{"formula": "CsRbZn2O2", "sg": "Immm", "case": "at 300 K", "xc": "ML-DFT-r2SCAN", "median heat-carrier lifetime [ps]": 2.95}
{"formula": "La4TiZn2Ag2B", "sg": "R-3m", "xc": "ML-DFT-r2SCAN", "DOS at EF with SOC [per eV per atom]": 0.79}